# ML estimates for possibly hypothetical materials

CaYGaGeO6 in P21 / ML-r2SCAN / mean electron effective mass: 0.4 electron masses